Calculated results with some random noise added

Q: What does approximate HSE06 give for As(Si) diffusing via V(Si) with charge -2 in SiC (P63mc) (4H, unpaired electrons: 1)?
A: The energy barrier for diffusion (excluding formation) (within the (0 0 1) plane) is 2.82 eV.

Q: What does approximate HSE06 give for migration of interstitial silver in SnO2 (P42/mnm) (rutile, charge +1)?
A: The hopping barrier for long-range diffusion (along [0 0 1]) is 0.02 eV.

Task: estimate the approximate HSE06 result for mobile interstitial Mo in charge state +2 in La2O3 (hexagonal) (remark: The lowest form's or the saddle's largest moves, in the smaller cell and then in HSE06, add up to over 0.8 Å, so HSE06's value is less sure; If the spin changes on the way, to 2 unpaired electrons, the barrier in r2SCAN could be as low as 2.43 eV; If the spin changes on the way, to 2 unpaired electrons, the barrier in HSE06 could be as low as 2.43 eV).
Answer: hopping barrier for long-range diffusion (within the (0 0 1) plane) 2.75 eV

Q: What does approximate r2SCAN give for Si interstitial [+4] in wurtzite GaN (remark: In r2SCAN another form that isn't compact lies up to 0.1 eV below the one that the barrier counts from)?
A: The migration energy (within the (0 0 1) plane) is 2.17 eV.

Task: estimate the approximate r2SCAN result for interstitial C carrying total charge -2 in polar orthorhombic HfO2.
Answer: migration energy (along [0 0 1]) 1.56 eV

Task: estimate the approximate r2SCAN result for vacancy-mediated germanium diffusion in TiC (Fm-3m) (rock-salt, on Ti's site, paired with a vacancy of Ti) (remark: The search reached its limit of time before it had tried every likely hop, so a lower path is likelier than usual; The C atoms round a vacancy of Ti can bond to each other in many ways, of which a search meets only some).
Answer: hopping barrier for long-range diffusion (in all three dimensions) 4.3 eV

Q: What does approximate r2SCAN give for Co migration by the vacancy mechanism in W (Im-3m) (bcc, on W's site, paired with a vacancy of W)?
A: The migration enthalpy (in all three dimensions) is 1.81 eV.

Task: estimate the approximate r2SCAN result for substitutional Hf on the Ga sublattice diffusing with a Ga vacancy with charge -2 in GaAs (zinc-blende).
Answer: rate-limiting migration barrier (in all three dimensions) 1.82 eV